Surrogate-model predictions

- Fm-3m ZrN(100) on P-6m2 ZrTe(11-20): surrogate r2SCAN+rVV10 work of separation (WoS) 1.54 J/m2
- Ru (0001)–MnP-structured NiSi (111) interface: surrogate r2SCAN+rVV10 (remark: this method has passed no lab check, and failed one on pairs that react) interfacial cleavage energy 4.68 J/m2
- trigonal SrMg$_{2}$Sb$_{2}$ (10$\bar{1}$1) deposited on tetragonal AgYTe$_{2}$ (101): surrogate r2SCAN+rVV10 work of separation (WoS) 0.5 J/m2
- cubic Cu$_{3}$Au (100) deposited on tetragonal SrMoO$_{4}$ (001): surrogate r2SCAN+rVV10 (remark: this method failed a lab check: work of separation) work of separation (WoS) 0.89 J/m2
- B$_{27}$-TiB (001) deposited on tetragonal Cu$_{2}$HgSiTe$_{4}$ (103): surrogate r2SCAN+rVV10 (remark: this method failed a lab check: work of separation) work of separation (WoS) 2.42 J/m2
- cubic ScSe (100) deposited on PuBr3-type DyCl$_{3}$ (001): surrogate r2SCAN+rVV10 (remark: this method failed a lab check: work of separation) work of separation (WoS) 0.75 J/m2
- orthorhombic IrGe (001) deposited on hexagonal TaS$_{2}$ (0001): surrogate r2SCAN+rVV10 work of separation (WoS) 1.13 J/m2
- hexagonal Co (0001) deposited on NaTl-type LiGa (111): surrogate r2SCAN+rVV10 work of separation (WoS) 2.48 J/m2
- hexagonal Ti$_{2}$InN (0001) deposited on orthorhombic SrSn (111): surrogate r2SCAN+rVV10 work of separation (WoS) 2.45 J/m2
- Pm-3m YMg(111) on P-3m1 CaCd2Sb2(0001): surrogate r2SCAN+rVV10 (remark: this method failed a lab check: work of separation) work of separation (WoS) 2.17 J/m2
- hexagonal Zr (10$\bar{1}$1) deposited on cubic ScN (100): surrogate r2SCAN+rVV10 (remark: this method failed a lab check: work of separation) work of separation (WoS) 2.54 J/m2
- L12 ScRh$_{3}$ (100) deposited on rhombohedral Pd$_{20}$Te$_{7}$ (01$\bar{1}$2): surrogate r2SCAN+rVV10 work of separation (WoS) 3.37 J/m2
- half-Heusler LiZnN (110) deposited on half-Heusler LiAlGe (110): surrogate r2SCAN+rVV10 work of separation (WoS) 1.26 J/m2
- cubic LuMg (110) deposited on cubic TaN (100): surrogate r2SCAN+rVV10 work of separation (WoS) 2.87 J/m2
- rhombohedral Ba$_{3}$W$_{2}$O$_{9}$ (01$\bar{1}$2) deposited on orthorhombic BiInO$_{3}$ (010): surrogate r2SCAN+rVV10 work of separation (WoS) 0.98 J/m2
- cubic V$_{3}$Si (100) deposited on delafossite CuCrO$_{2}$ (1$\bar{1}$02): surrogate r2SCAN+rVV10 (remark: this method failed a lab check: work of separation) work of separation (WoS) 2.14 J/m2
- monoclinic Pd$_{7}$Se$_{2}$ (001) deposited on rhombohedral La$_{2}$GeI$_{2}$ (0001): surrogate r2SCAN+rVV10 (remark: this method failed a lab check: work of separation) work of separation (WoS) 0.48 J/m2
- L21 Co$_{2}$FeAl (111) deposited on cubic TbHg (100): surrogate r2SCAN+rVV10 work of separation (WoS) 3.76 J/m2
- tetragonal BaNb$_{4}$O$_{6}$ (100) deposited on cubic Ge (110): surrogate r2SCAN+rVV10 (remark: this method failed a lab check: work of separation) work of separation (WoS) 1.95 J/m2
- R-3m GeSb2Te4(0001) on P63/mmc MoTe2(0001): surrogate r2SCAN+rVV10 work of separation (WoS) 0.27 J/m2
- Fm-3m Al(111) on P3121 GaPO4(0001): surrogate r2SCAN+rVV10 (remark: this method failed a lab check: work of separation) work of separation (WoS) 2.16 J/m2
- cubic PdCu$_{3}$ (100) deposited on orthorhombic RbO (011): surrogate r2SCAN+rVV10 (remark: this method failed a lab check: work of separation) work of separation (WoS) 0.57 J/m2
- orthorhombic MoP$_{2}$ (010) deposited on tetragonal MgSiAs$_{2}$ (100): surrogate r2SCAN+rVV10 (remark: this method failed a lab check: work of separation) work of separation (WoS) 1.05 J/m2
- P-3m1 TiSe2(0001) on Pnnm CaCl2(010): surrogate r2SCAN+rVV10 (remark: this method failed a lab check: work of separation) work of separation (WoS) 0.18 J/m2